ML estimates for known or invented materials (not simulated directly).

Calculations on Sr2NbMoO6 (Fm-3m, No. 225) with ML-DFT-r2SCAN yield a bulk modulus of 179 GPa.

With ML-DFT-r2SCAN, we obtain for a CaCdBe(TeO4)F4(100) slab (I-4m2, No. 119) an ionisation energy of 8.2 eV.

Calculations on monolayer PtSe2 on Re(10-10) with ML-r²SCAN+rVV10 with HSE06 band edges (remark: this method failed a lab check) yield a Schottky barrier to the conduction band of 1.5 eV.

With ML-DFT-r2SCAN, we obtain for Ge0.62Sc0.3Mg0.08O1.77 glass (remark: a learned potential made the glass) an energy of formation per atom of -2.6 eV atom⁻¹.

Calculations on the (101) surface of ZrZnBi2 (Pnma) with ML-r²SCAN+rVV10 yield a work function of 4.2 eV.

Calculations on Ti3Mn2RuSn3 (Amm2, No. 38) with ML-DFT-r2SCAN yield a bulk modulus of 107 GPa.

Calculations on CdSnI4 (R-3m, No. 166) with ML-HSE06 with spin-orbit coupling where it matters, averaged at 300 K yield a HSE06 mean hole effective mass m_h* of 1.1 m_e.

Calculations on U2Mn8P7 (P-3m1, No. 164) with ML-r²SCAN+rVV10 yield a bulk modulus of 89 GPa.

With ML-DFT-r2SCAN, we obtain for YPd2P2 (P4/nmm) a predicted energy band gap of 0.0 eV.

Calculations on a film of tetragonal ZnF2(100) on cubic SiGe(110) with ML-r²SCAN+rVV10 with HSE06 band edges yield a valence band step from SiGe to ZnF2 of -5.1 eV.

Calculations on Yb2Te2As3P7Ir12 (I4/mmm, No. 139) with ML-DFT-r2SCAN yield a predicted energy band gap of 0.0 eV.

With ML-DFT-r2SCAN, we obtain for a FeAl5Au6(100) slab (Immm, No. 71) a work function of 4.7 eV.

Calculations on CuPdSi2 (P2_1/m, No. 11) with ML-DFT-r2SCAN (remark: without LO-TO splitting) yield a highest Γ-point phonon frequency of 406 cm^-1.

Calculations on Sn0.56Zn0.27Al0.17O1.645 glass with ML-r²SCAN+rVV10 (remark: a learned potential made the glass) yield an elastic modulus of 127 GPa.

Calculations on Si0.73B0.19Mg0.08OxNy glass (N/(N+O) = 0.74) with ML-DFT-r2SCAN (remark: a learned potential made the glass) yield a static relative permittivity of 7.5.

With ML-DFT-r2SCAN, we obtain for a SrLa2Se2Cl4(001) slab (I4/mmm, No. 139) an ionisation energy of 6.2 eV.

Calculations on As36Ge4Te60 glass with an ML model of a learned potential yield a mass density (ρ) of 5.4 g/cc.

Calculations on YZnAlGe2 (P3m1, No. 156) with ML-DFT-r2SCAN yield a resistivity ρ at 300 K of 40 μΩ cm.

Calculations on orthorhombic TiSi(210) on hexagonal NbN(10-10) with ML-r²SCAN+rVV10 (remark: this method failed a lab check) yield an ideal work of separation (W_sep) of 2.2 J/m².

Calculations on F_{Te} in digallium pentatelluride (I4/m, No. 87) (in the growth that favours it most) with ML-r²SCAN+rVV10 with HSE06 band edges (remark: further charges may be stable) yield a defect formation energy E^f for a mid-gap Fermi level of 1.5 eV.

Calculations on Cmcm ZrSi(111) on P21/m Nb2Se3(10-1) with ML-r²SCAN+rVV10 (remark: this method failed a lab check) yield an ideal work of separation (W_sep) of 1.0 J/m².

Calculations on Si0.57La0.22Y0.21O1.785 glass with ML-DFT-r2SCAN (remark: a learned potential made the glass) yield an energy of formation per atom of -3.3 eV atom⁻¹.

With ML-r²SCAN+rVV10, we obtain for Bi(0001) on SiO2(0001) (quartz structure) (remark: this method failed a lab check) a separation work of 0.2 J/m².

With ML-DFT-r2SCAN, we obtain for an AmSF(001) slab (P4/nmm, No. 129) an ionisation energy of 5.9 eV.